Mg4TeSe3 in P-43m, Ge on Mg's site, in the growth that favours it most
functional: ML-r2SCAN+rVV10 with HSE06 band edges
remark: further charges may be stable
defect formation energy E^f for a mid-gap Fermi level: 1.4 eV

orthorhombic Na2PdBr2Cl2 in Cmce, selenium substitutional on chlorine
functional: an ML model of the study of a defect (r2SCAN+rVV10, against HSE06's band edges, with one trapped carrier's self-interaction removed)
remark: further charges may be stable
ΔE_f of the defect at midgap under optimal growth conditions for its formation: 1.8 eV

monoclinic Ba3SiO4(O2) in C2/c, vacant oxygen site, under the most favorable growth conditions for the defect
functional: ML-r2SCAN with HSE06 band edges
remark: further charges may be stable
defect formation energy E^f for a mid-gap Fermi level: 0.2 eV

tetragonal ordered Mg0.5Zn0.5SiAs2 in I-4, lithium substitutional on zinc
functional: an ML model of the study of a defect (r2SCAN, against HSE06's band edges, with one trapped carrier's self-interaction removed)
remark: further charges may be stable
ΔE_f of the defect at midgap under optimal growth conditions for its formation: 0.2 eV

tetragonal ordered CdSe0.5S0.5 in P-4m2, nitrogen substitutional on selenium, under the most favorable growth conditions for the defect
functional: ML-r2SCAN+rVV10 with HSE06 band edges
remark: further charges may be stable
defect formation energy E^f for a mid-gap Fermi level: 3.0 eV

monoclinic ordered CuAlSe1.5S0.5 in C2, platinum substitutional on aluminum, under the most favorable growth conditions for the defect
functional: ML-r2SCAN with HSE06 band edges
remark: further charges may be stable
defect formation energy E^f for a mid-gap Fermi level: 1.9 eV

monoclinic antimony trisulfide (Sb2S3) in C2/m, silicon substitutional on antimony, under the most favorable growth conditions for the defect
functional: ML-r2SCAN+rVV10 with HSE06 band edges
remark: further charges may be stable
defect formation energy E^f for a mid-gap Fermi level: 1.2 eV

monoclinic Cd5ZnO6 in C2/m, aluminum interstitial
functional: an ML model of the study of a defect (r2SCAN, against HSE06's band edges)
remark: further charges may be stable
ΔE_f of the defect at midgap under optimal growth conditions for its formation: -1.0 eV

tetragonal YMgAsO in P4/nmm, vacant oxygen site, under the most favorable growth conditions for the defect
functional: ML-r2SCAN with HSE06 band edges
remark: further charges may be stable
defect formation energy E^f for a mid-gap Fermi level: 0.7 eV

Sr3P4 in Fdd2, C on P's site, in the growth that favours it most
functional: ML-r2SCAN+rVV10 with HSE06 band edges
remark: further charges may be stable
defect formation energy E^f for a mid-gap Fermi level: 2.7 eV

orthorhombic ordered In0.5Al0.5N in Pmc2_1, chromium substitutional on indium
functional: an ML model of the study of a defect (r2SCAN, against HSE06's band edges)
remark: further charges may be stable
ΔE_f of the defect at midgap under optimal growth conditions for its formation: 0.6 eV

triclinic Tl2SiS3 in P-1, aluminum substitutional on silicon, under the most favorable growth conditions for the defect
functional: ML-r2SCAN+rVV10 with HSE06 band edges
remark: further charges may be stable
defect formation energy E^f for a mid-gap Fermi level: -0.1 eV

monoclinic BaTeSe2 in Pm, vacant tellurium site, under the most favorable growth conditions for the defect
functional: ML-r2SCAN+rVV10 with HSE06 band edges
remark: further charges may be stable
defect formation energy E^f for a mid-gap Fermi level: 0.8 eV

ZnGeO3 in R3c, interstitial H
functional: an ML model of the study of a defect (r2SCAN, against HSE06's band edges)
remark: further charges may be stable
ΔE_f of the defect at midgap under optimal growth conditions for its formation: 0.2 eV

tetragonal ordered Ga0.5Al0.5P in P-4m2, cadmium substitutional on gallium
functional: an ML model of the study of a defect (r2SCAN, against HSE06's band edges)
remark: further charges may be stable
ΔE_f of the defect at midgap under optimal growth conditions for its formation: 0.5 eV

hexagonal Cr2Ge3O9 in P6_3/m, phosphorus substitutional on chromium, under the most favorable growth conditions for the defect
functional: ML-r2SCAN with HSE06 band edges
remark: further charges may be stable
defect formation energy E^f for a mid-gap Fermi level: 1.5 eV

hexagonal beryllium sulfide (BeS) in P6_3mc, germanium substitutional on beryllium, under the most favorable growth conditions for the defect
functional: ML-r2SCAN with HSE06 band edges
remark: further charges may be stable
defect formation energy E^f for a mid-gap Fermi level: 2.3 eV

Pr3Sb5O12 in I-43m, F on O's site, in the growth that favours it most
functional: ML-r2SCAN with HSE06 band edges
remark: further charges may be stable
defect formation energy E^f for a mid-gap Fermi level: 0.5 eV

rhombohedral GST124 (GeSb2Te4) in R3m, fluorine substitutional on tellurium, under the most favorable growth conditions for the defect
functional: ML-r2SCAN+rVV10 with HSE06 band edges
remark: further charges may be stable
defect formation energy E^f for a mid-gap Fermi level: 1.2 eV

orthorhombic ScSbTe3 in Pnma, fluorine substitutional on tellurium, under the most favorable growth conditions for the defect
functional: ML-r2SCAN+rVV10 with HSE06 band edges
remark: further charges may be stable
defect formation energy E^f for a mid-gap Fermi level: 1.3 eV

rhombohedral ordered Ga0.5Al0.5F3 in R-3, silicon substitutional on aluminum, under the most favorable growth conditions for the defect
functional: ML-r2SCAN with HSE06 band edges
remark: further charges may be stable
defect formation energy E^f for a mid-gap Fermi level: -0.9 eV

As2S3 in P21/c, F on S's site, in the growth that favours it most
functional: ML-r2SCAN+rVV10 with HSE06 band edges
remark: further charges may be stable
defect formation energy E^f for a mid-gap Fermi level: 1.1 eV

monoclinic LiMgAlSe3 in P2_1, vacant magnesium site, under the most favorable growth conditions for the defect
functional: ML-r2SCAN+rVV10 with HSE06 band edges
remark: further charges may be stable
defect formation energy E^f for a mid-gap Fermi level: 1.2 eV

orthorhombic ordered CdTe0.25S0.75 in Pmn2_1, antisite tellurium on the cadmium sublattice, under the most favorable growth conditions for the defect
functional: ML-r2SCAN+rVV10 with HSE06 band edges
remark: further charges may be stable
defect formation energy E^f for a mid-gap Fermi level: 1.7 eV